Compound  Space group  Case  Method  Remark  Result
TiN(001)/berlinite-type GaPO4(01−12) interface  -  -  ML-r2SCAN+rVV10  this method failed a lab check  work of separation 1.22 J/m²
ScIn3 on Ge(110)  -  -  ML-r2SCAN with HSE06 band edges  this method failed a lab check  electron barrier 0.45 eV
Li2MnN2  #72  nitrogen antisite on the lithium site (N_Li)  ML-hybrid DFT (HSE06)  further charges may be stable  transition level above valence band (+1/0) 0.95 eV
fcc Cu  -  single iridium impurity atom  ML-DFT (r2SCAN)  -  heat of solution from its element 0.34 eV
Mn3Co  #47  -  ML-DFT (r2SCAN)  -  formation energy -0.07 eV per atom
non-crystalline Sr23H34N23Mn20 (density 2.465 g/cm³)  -  -  ML-r2SCAN+rVV10  a learned potential made the glass  formation energy -0.60 eV/atom
non-crystalline S20Ge6Sb54Te20  -  -  ML-r2SCAN with HSE06's shift  a learned potential made the glass; this method failed a lab check  estimated Tauc gap 0.43 eV
HgCd2Te3  Cmc21  -  ML-r2SCAN+rVV10  -  bulk modulus 42.5 GPa
AgCd2AlO4  #121  lithium-on-cadmium substitution (Li_Cd)  ML-r2SCAN with HSE06 band edges  further charges may be stable  transition level above valence band (0/-1) 0.87 eV
interface of In0.6875Al0.3125As0.25Sb0.75 with In0.25Al0.375Ga0.375Sb on a (001) InP substrate  -  -  ML-HSE06+SOC  this method failed a lab check  hole barrier from the first layer into the second -0.05 eV
Cs5Zr2HgI12Br3  #8  -  ML-r2SCAN+rVV10  -  bulk modulus 11.4 GPa
Na2PbS2(11-1) slab  #15  -  ML-r2SCAN+rVV10  -  ionization energy 4.32 eV
Hf3Au2(100) slab  #127  -  ML-r2SCAN+rVV10  -  work function 4.09 eV
non-crystalline Si0.94Sr0.06O1.248N0.461  -  -  ML-DFT (r2SCAN)  a learned potential made the glass  estimated gap with tail states 3.59 eV
OsGa  #216  -  ML-HSE06+D3  -  formation energy 0.22 eV per atom
non-crystalline Sb29Si27Te28Se16  -  -  ML-r2SCAN+rVV10  a learned potential made the glass  Young's modulus 24.8 GPa
NpSeI2Br  #4  bromine vacancy defect (Vac_Br)  ML-hybrid DFT (HSE06)  further charges may be stable  transition level above valence band (+1/0) 1.07 eV
V3AgN4(40-41) slab  #187  -  ML-DFT (r2SCAN)  -  surface energy 1.90 J/m²
crystalline CrC on amorphous ZrO2 with 2 O/nm² between them  -  -  ML-DFT (r2SCAN)  a learned potential made the glass  unrelaxed work of separation 3.10 J/m²
Ca3Ni5O8  R-3m  -  ML-r2SCAN+U and HSE06  -  static dielectric constant 12.9
non-crystalline 80HfO2-9.4Lu2O3-8.2La2O3-2.4SiO2 (mol%)  -  -  ML-r2SCAN with HSE06's shift  a learned potential made the glass; this method failed a lab check  estimated Tauc gap 5.53 eV
Sm3TaO7  C2221  -  ML-hybrid DFT (HSE06)  4f levels left out  estimated band gap 5.11 eV
Cs2Li2PuO4  #12  -  ML-DFT (r2SCAN)  -  mean linear thermal expansion at 300 K 19.4 ppm/K
non-crystalline As39Si15Te46  -  -  ML-r2SCAN with HSE06's shift  a learned potential made the glass; this method failed a lab check  estimated Tauc gap 0.88 eV